The numbers that follow are not calculations or measurements: all are machine-learned estimates of what the specified method would give. Some random noise has been added.

In the ML-predicted HSE06 description of Au on Si's site next to interstitial H in zinc-blende SiGe (F-43m, an ordered alloy), the binding energy of the complex (energy cost of separating the pair) for neutral defects is 1.4 eV.
The binding energy (positive if they attract) (between neutral defects) that ML-predicted HSE06 assigns to the complex formed by substitutional ruthenium on the strontium site and the copper interstitial in antiferrodistortive STO is about 2.05 eV.
What does ML-predicted r²SCAN give for the relaxed work of separation of Nb (110) deposited over S at 5.7 atoms per nm² on MgO (001) (rock salt type) (remark: not checked against measurements)? about 0.22 J/m2.
The ML-predicted HSE06 result for the association energy (isolated defects minus complex) for neutral pair from neutral constituents of a vacancy–Hf defect pair (V(Ge)–Hf(Si)) in zincblende Si0.5Ge0.5 (an ordered alloy) is 2.64 eV.
If ML-predicted r2SCAN+rVV10 is used for Au (111) on LiTaO3 (10-10) (lithium niobate type) with 2/3 ML of Cl between them (remark: this method failed a lab check: a work of adhesion's change between two substrates), the resulting relaxed separation energy per unit area is about 0.6 J/m2.
Result for one Cu atom in an interstitial position attached to a complex of one vacancy and three In on adjoining lattice sites in Ge, ML-predicted HSE06 level, attachment energy (one extra neutral interstitial joining a neutral cluster, positive if bound): 1.5 eV.
Our ML-predicted HSE06 estimate of the pairwise binding energy for substitutional Sc on the Mo site and the H_Se substitutional defect side by side in single-layer MoSe2 (remark: all defects neutral) is about 1.25 eV.
For the (Pd(Si) + Ta(i)) complex in zinc blende GeSi (atomically ordered alloy), the E_bind for neutral pair from neutral constituents (positive if bound) expected from ML-predicted HSE06 is 1.68 eV.
The ML-predicted HSE06 functional places the complex binding energy (positive if bound) for neutral pair from neutral constituents for S on Si's site next to Ti on Si's site in diamond cubic Si (Fd-3m) at 2.0 eV.
The ML-predicted HSE06 prediction for the association energy (positive = bound) for neutral defects of an O interstitial defect paired with a Sc dopant on a W site in 2H-WSe₂ (P6₃/mmc) is about 1.20 eV.
Based on ML-predicted r²SCAN, the segregation energy (minimum dopant energy over interface sites minus its energy within the semiconductor) for the Mo interstitial at the interface between Gd5Si3 and Si (111) (remark: an idealized interface) is estimated at -1.9 eV.
Note that the ML-predicted HSE06 interstitial trapping energy (energy before capture minus energy after, neutral charge states throughout) for a single Na interstitial added to a vacancy whose nearest neighbours include one Mg in diamond cubic Si is 1.8 eV.
Here the binding energy of the added interstitial for a vacancy decorated with one Al on adjacent substitutional sites in diamond cubic silicon (Fd-3m) with a single Co interstitial attached (remark: all defects neutral) is given by ML-predicted HSE06 as 3.1 eV.
